Rough figures, taken from calculations and perturbed at random.

With exchange and correlation described by approximate r2SCAN+rVV10 with HSE06 band edges, the band offset VBM(HfSeS) − VBM(ZrSe2) for monolayer ZrSe2 stacked on monolayer HfSeS (remark: this method failed a lab check: barrier for holes) is about -0.3 eV.
[approximate r2SCAN+rVV10 with HSE06 band edges] The band offset VBM(BiOI) − VBM(Sb2Te3) for monolayer Sb2Te3 stacked on monolayer BiOI (remark: this method failed a lab check: barrier for holes) is about -2.2 eV.
For the band offset VBM(ZrSSe) − VBM(MoO3) of monolayer MoO3 stacked on monolayer ZrSSe (remark: unreliable, as it has next to no gap; this method failed a lab check: barrier for holes), approximate r2SCAN+rVV10 with HSE06 band edges yields about 2.7 eV.
Checked the approximate r2SCAN+rVV10 with HSE06 band edges band offset VBM(phosphorene) − VBM(SnS2) for monolayer SnS2 stacked on monolayer phosphorene (remark: unreliable, as it has next to no gap; this method failed a lab check: barrier for holes) and got 2.0 eV.
Density functional theory with approximate r2SCAN+rVV10 with HSE06 band edges puts the band offset VBM(BiBrTe) − VBM(SnSe) for monolayer SnSe stacked on monolayer BiBrTe (remark: this method failed a lab check: barrier for holes) at about -1.05 eV.
Going by approximate r2SCAN+rVV10 with HSE06 band edges, the band offset VBM(Mo0.75W0.25Se2) − VBM(ZrSe2) for monolayer ZrSe2 stacked on monolayer Mo0.75W0.25Se2 (remark: this method failed a lab check: barrier for holes) should be about 0.3 eV.
If you need the band offset VBM(WS2) − VBM(MoSeTe) for MoSeTe on WS2 (remark: this method failed a lab check: barrier for holes), approximate r2SCAN+rVV10 with HSE06 band edges gives about -0.98 eV.
Modelling monolayer GeSe stacked on monolayer PtSe2 (remark: this method failed a lab check: barrier for holes) with approximate r2SCAN+rVV10 with HSE06 band edges, one finds that the band offset VBM(PtSe2) − VBM(GeSe) is about -0.91 eV.
With exchange and correlation described by approximate r2SCAN+rVV10 with HSE06 band edges, the band offset VBM(Sb2Te2Se) − VBM(arsenene) for monolayer arsenene stacked on monolayer Sb2Te2Se (remark: this method failed a lab check: barrier for holes) is about 1.3 eV.
Turning to GaSe on Sb2Te2Se (remark: this method failed a lab check: barrier for holes), the approximate r2SCAN+rVV10 with HSE06 band edges band offset VBM(Sb2Te2Se) − VBM(GaSe) amounts to 0.91 eV.
The approximate r2SCAN+rVV10 with HSE06 band edges functional places the band offset VBM(InSe) − VBM(MgPSe3) for monolayer MgPSe3 stacked on monolayer InSe (remark: this method failed a lab check: barrier for holes) at 0.6 eV.
In the case of monolayer LaOCl stacked on monolayer ZrS2 (remark: this method failed a lab check: barrier for holes), the band offset VBM(ZrS2) − VBM(LaOCl) from approximate r2SCAN+rVV10 with HSE06 band edges is about 1.23 eV.
For the band offset VBM(WS2) − VBM(YOI) for YOI on WS2 (remark: this method failed a lab check: barrier for holes), the approximate r2SCAN+rVV10 with HSE06 band edges value is about 0.70 eV.
As for monolayer LaOBr stacked on monolayer BiTeI (remark: this method failed a lab check: barrier for holes), the band offset VBM(BiTeI) − VBM(LaOBr) with approximate r2SCAN+rVV10 with HSE06 band edges comes out at 1.83 eV.
